Wherever a method is named below, the value is a machine-learned estimate of what it would give, not a calculation or measurement. Some random noise has been added.

Note that the ML-predicted r²SCAN relaxed work of separation for TiSi2(001) (C54 structure) covered first with Cl at an areal density of 11.1 nm^-2 and then with Sn(100) (remark: not checked against measurements) is about 0.3 J m⁻².
For the Mo–S complex (Mo_i–S_i) in Ge, the ML-predicted HSE06 binding energy (positive if they attract) (between neutral defects) is 0.94 eV.
As for W(110) on IrO2(100) (rutile structure) with O impurities at 1.2e15 cm⁻² between them (remark: not checked against measurements), the interfacial work of separation (both surfaces relaxed, impurity retained by the one that binds it more strongly) with ML-predicted r²SCAN comes out at 0.6 J m⁻².
Entry for Al on the Ge site adjacent to interstitial Ta in zinc-blende SiGe (an ordered alloy): ML-predicted HSE06 complex binding energy (positive means attraction) for neutral defects = 1.1 eV.
Based on ML-predicted r²SCAN, the segregation energy (final minus initial energy as the dopant leaves the semiconductor interior for the best interface site) for Ge on a host lattice site at the junction of NbPt2 and Si(111) (remark: an idealized interface) is estimated at about -0.2 eV.
If you need the separation energy per unit area (after relaxation, impurity kept on the side that minimizes the energy) for Os(0001) on HfO2(101) (tetragonal zirconia structure) with 13.4 atoms/nm² of F between them (remark: this method failed a lab check: a work of adhesion's change between two substrates), ML-predicted r²SCAN+rVV10 gives 1.5 J m⁻².
If you need the binding energy Eb for neutral pair from neutral constituents (isolated defects minus complex) for a defect pair of a B-on-Ge substitution and interstitial Ta in rutile germanium dioxide (No. 136), ML-predicted HSE06 gives about 6.5 eV.
What does ML-predicted HSE06 give for the binding energy for neutral defects (positive = bound) of the bromine-platinum pair (Br_Ge–Ptᵢ) in zinc-blende SiGe (alloy in an ordered configuration)? 2.3 eV.
Based on ML-predicted HSE06, the E_bind (positive means attraction) for neutral defects for the Cl(i)–Re(Si) pair in Si (elemental silicon) is estimated at about 1.54 eV.
Evaluating the binding energy Eb (energy cost of separating the pair) for neutral pair from neutral constituents for a complex of As incorporated on the In sublattice and interstitial Mo in indium phosphide with ML-predicted HSE06 gives 1.7 eV.
The short answer is that the ML-predicted r²SCAN interfacial segregation energy for one N atom in place of a host Si atom at the interface of Si(001) with an overlayer of HfB2 (remark: an idealized interface) is -3.4 eV.
